glassy aluminum yttrium silicon oxide (Al0.42Y0.38Si0.2O1.6) by ML-r2SCAN+rVV10 (remark: a learned potential made the glass) -> formation energy relative to the pure elements -3.44 eV/atom
glassy silicon tantalum zirconium oxide (Si0.43Ta0.44Zr0.13O2.22) by ML-r2SCAN+rVV10 (remark: a learned potential made the glass) -> formation energy relative to the pure elements -3.05 eV/atom